Calculated results with some random noise added

[approximate HSE] gallium(III) nitride (GaN), N-Mn pair (Nᵢ–Mn_Ga): complex binding energy (isolated defects minus complex) for neutral pair from neutral constituents = 2.13 eV
[approximate HSE] monoclinic hafnium dioxide, Cu-S pair (Cuᵢ–S_O) (remark: a level of S_O–Cu_i may be missing): complex binding energy (isolated defects minus complex) for neutral pair from neutral constituents = 0.09 eV
[approximate HSE] beta-trisilicon tetranitride in P6₃/m, O-P pair (Oᵢ–P_Si) (remark: the host may rearrange around O_i(-2)): complex binding energy (isolated defects minus complex) for (P_Si-Oᵢ)⁻¹ formed from P_Si⁺¹ + Oᵢ⁻² = 2 eV
[approximate HSE] gallium(III) arsenide (GaAs), vacancy-Ga pair (V_As–Ga_As) (remark: Ga_As–v_As can rearrange into a lower defect; v_As can rearrange into a lower defect): complex binding energy (isolated defects minus complex) for neutral pair from neutral constituents = 0.72 eV
[approximate HSE] C in Fd-3m, N on C's site next to P on C's site: complex binding energy (isolated defects minus complex) for (N_C-P_C)⁺² formed from N_C⁺¹ + P_C⁺¹ = -0.38 eV
[approximate HSE] quartz (silicon dioxide) in P3₂21, H-Ga pair (Hᵢ–Ga_Si): complex binding energy (isolated defects minus complex) for (Ga_Si-Hᵢ)⁻² formed from Ga_Si⁻¹ + Hᵢ⁻¹ = -1.07 eV
[approximate HSE] A-lanthanum(III) oxide, H-vacancy pair (Hᵢ–V_La): complex binding energy (isolated defects minus complex) for (V_La-Hᵢ)⁻⁴ formed from V_La⁻³ + Hᵢ⁻¹ = -0.3 eV
[approximate HSE] molybdenite (molybdenum(IV) sulfide) in P6₃/mmc, N-F pair (N_S–F_S): complex binding energy (isolated defects minus complex) for E_F = E_v + E_g/2 = 0.9 eV
[approximate HSE] monoclinic gallia, Zn-Si pair (Zn_Ga–Si_Ga): complex binding energy (isolated defects minus complex) for neutral pair from neutral constituents = 3.22 eV
[approximate HSE] 4H-carborundum in P6₃mc, Sc-B pair (Sc_Si–B_C) (remark: B_C–Sc_Si can rearrange into a lower defect): complex binding energy (isolated defects minus complex) for (B_C-Sc_Si)⁻² formed from B_C⁻¹ + Sc_Si⁻¹ = -1.51 eV
[approximate HSE] aluminium nitride (AlN), Zn-Y pair (Zn_Al–Y_Al): complex binding energy (isolated defects minus complex) for (Y_Al-Zn_Al)⁰ formed from Y_Al⁰ + Zn_Al⁰ = -0.03 eV
[approximate HSE] indium gallium zinc oxide (InGaZnO₄) in P2/m, Si-F pair (Si_Ga–F_O), an ordered alloy: complex binding energy (isolated defects minus complex) for neutral pair from neutral constituents = -0.15 eV
[approximate HSE] zinc(II) oxide (ZnO), vacancy-In pair (V_O–In_Zn): complex binding energy (isolated defects minus complex) for neutral pair from neutral constituents = 0.75 eV
[approximate HSE] hafnium zirconate (HfZrO₄) in Pc, Mg-La pair (Mg_Hf–La_Hf), an ordered alloy (remark: the host may rearrange around La_Hf–Mg_Hf(+2); the host may rearrange around La_Hf(+1); the host may rearrange around Mg_Hf(+1); a lower state of Mg_Hf(+1) may be missing): complex binding energy (isolated defects minus complex) for (La_Hf-Mg_Hf)⁺² formed from La_Hf⁺¹ + Mg_Hf⁺¹ = 0.89 eV
[approximate HSE] anatase titania, vacancy-Al pair (V_O–Al_Ti): complex binding energy (isolated defects minus complex) for (Al_Ti-V_O)⁺² formed from Al_Ti⁰ + V_O⁺² = 0.36 eV
[approximate HSE] wurtzite BeO in P63mc, vacancy of Be next to interstitial H: complex binding energy (isolated defects minus complex) for neutral pair from neutral constituents = 7.41 eV
[approximate HSE] α-Al2O3 in R-3c, C on O's site next to Zr on Al's site (remark: C_O–Zr_Al(+4) may not be converged; the host may rearrange around C_O–Zr_Al(+4)): complex binding energy (isolated defects minus complex) for (C_O-Zr_Al)⁺⁴ formed from C_O⁺³ + Zr_Al⁺¹ = -1.15 eV
[approximate HSE] cubic boron monoarsenide in F-43m, H-Be pair (Hᵢ–Be_B): complex binding energy (isolated defects minus complex) for (Be_B-Hᵢ)⁰ formed from Be_B⁻¹ + Hᵢ⁺¹ = 1.24 eV
[approximate HSE] 2H-WS2 in P63/mmc, Mo on W's site next to a vacancy of S: complex binding energy (isolated defects minus complex) for E_F = E_v + E_g/2 = 0.05 eV
[approximate HSE] elemental silicon (Si), Te-Te pair (Te_Si–Te_Si): complex binding energy (isolated defects minus complex) for neutral pair from neutral constituents = 1.02 eV
[approximate HSE] rhombohedral lanthanum aluminum oxide in R-3c, Si-Mg pair (Si_Al–Mg_Al): complex binding energy (isolated defects minus complex) for (Mg_Al-Si_Al)⁺¹ formed from Mg_Al⁰ + Si_Al⁺¹ = 0.31 eV
[approximate HSE] ZnTe in F-43m, Al on Zn's site next to Al on Zn's site: complex binding energy (isolated defects minus complex) for E_F = E_v + E_g/2 = 0.11 eV
[approximate HSE] C-type yttrium(III) oxide, H-Ge pair (Hᵢ–Ge_Y): complex binding energy (isolated defects minus complex) for (Ge_Y-Hᵢ)⁰ formed from Ge_Y⁺¹ + Hᵢ⁻¹ = 1.27 eV
[approximate HSE] Cu2O in Pn-3m, Mg on Cu's site next to a vacancy of O (remark: Mg_Cu–v_O(0) has rearranged away from the named sites): complex binding energy (isolated defects minus complex) for (Mg_Cu-V_O)⁰ formed from Mg_Cu⁰ + V_O⁰ = 0.61 eV